Output of a DFT surrogate for materials that may not exist.

Task: estimate the ML-r²SCAN result for Nb4Ge3 (space group Pnma).
Answer: interband contribution to ε2 at 1 eV 41.6